Surrogate-model predictions

ML-estimated HSE06 predicts that Mo occupying one Sn site directly beside C on the Sn sublattice in rutile SnO2 has a binding energy (positive if they attract) (C_Sn(0) + Mo_Sn(+2) → C_Sn–Mo_Sn(+2)) of 0.82 eV.
surrogate HSE06 gives the As_Ga-Mn_In complex in crystalline InGaZnO4, with Ga and Zn ordered in rows an energy gain upon As_Ga(+2) + Mn_In(0) → As_Ga–Mn_In(+2) of 0.09 eV.
ML-HSE06 predicts that Pd on interstitial sites in charge state +2 in zinc-blende ZnS has a migration barrier of 0.79 eV.
ML-HSE06 predicts that Zn on the C sublattice next to the Mg-on-C substitution in diamond has a fixed-charge binding energy (q = -2) of 3.7 eV.
surrogate HSE06 gives a nearest-neighbor pair of a N_i interstitial and a Re_W substitution in 2H-WSe2 (P63/mmc) a pair binding energy for a Fermi level at the conduction band's bottom of 0.5 eV.
ML-estimated HSE06 gives the Lu-on-Hf substitution and Mg occupying one Hf site side by side in monoclinic HfO2 (remark: shallow levels aren't counted) a 0/-1 thermodynamic level (from VBM) of 0.94 eV.
estimated HSE06 gives the Ca_In-K_In complex in cubic In2O3 a binding energy with the Fermi level at the host's own trapped hole's level of 0.95 eV.
ML-predicted HSE06 predicts that a vanadium interstitial defect next to a C interstitial defect in alpha-aluminum(III) oxide (R-3c) has a binding energy of the complex (positive = bound) for neutral defects of 3.88 eV.